Within ML-DFT-r2SCAN, a (11-24)-oriented In2RaP2 surface [P6_3/mmc] is found to have an ionization potential of 3.18 eV. a (01-12)-oriented SnZnO3 surface [R-3] was studied in ML-r2SCAN+U, where its surface energy equals 1.29 J/m².